Estimated by a model fitted to DFT

{"compound": "P4/mbm Nb3B2(100) on F-43m ZrCoBi(110)", "method": "ML-estimated r²SCAN+rVV10", "remark": "this method failed a lab check: work of separation", "work of separation [J/m²]": 3.57}
{"compound": "film of scheelite CaWO4 (101) on δ-ZnCl2 (100)", "method": "ML-estimated r²SCAN+rVV10", "work of separation [J/m²]": 0.83}
{"compound": "film of cubic TiIr3 (111) on cubic Pd13Te3 (111)", "method": "ML-estimated r²SCAN+rVV10", "work of separation [J/m²]": 3.5}
{"compound": "CoAl (110) on top of TiO2 (100) (rutile structure)", "method": "ML-estimated r²SCAN+rVV10", "remark": "this method failed a lab check: a work of adhesion's change between two substrates", "work of separation [J/m²]": 1.25}
{"compound": "Fm-3m Pt(111) on F-43m AlAs(110)", "method": "ML-estimated r²SCAN+rVV10", "remark": "this method failed a lab check: work of separation", "work of separation [J/m²]": 2.77}
{"compound": "film of chalcopyrite MgGeP2 (110) on monoclinic Sr2B2O5 (001)", "method": "ML-estimated r²SCAN+rVV10", "work of separation [J/m²]": 1.11}
{"compound": "Tl (0001) on top of MgO (001) (rock salt structure)", "method": "ML-estimated r²SCAN+rVV10", "remark": "this method failed a lab check: a work of adhesion's change between two substrates", "work of separation [J/m²]": 0.41}
{"compound": "R-3m RbErS2(0001) on R-3m RbSmO2(10-14)", "method": "ML-estimated r²SCAN+rVV10", "work of separation [J/m²]": 0.24}
{"compound": "film of fcc Cu (111) on cubic BP (111)B", "method": "ML-estimated r²SCAN+rVV10", "remark": "this method failed a lab check: work of separation", "work of separation [J/m²]": 1.97}
{"compound": "Ta (110) on top of PbF2 (110) (fluorite structure)", "method": "ML-estimated r²SCAN+rVV10", "remark": "this method failed a lab check: a work of adhesion's change between two substrates", "work of separation [J/m²]": 1.6}
{"compound": "Pm-3n Nb3Pt(100) on I41/a SrMoO4(101)", "method": "ML-estimated r²SCAN+rVV10", "remark": "this method failed a lab check: work of separation", "work of separation [J/m²]": 1.27}
{"compound": "film of cubic TmAu (111) on orthorhombic GeS (100)", "method": "ML-estimated r²SCAN+rVV10", "remark": "this method failed a lab check: work of separation", "work of separation [J/m²]": 1.93}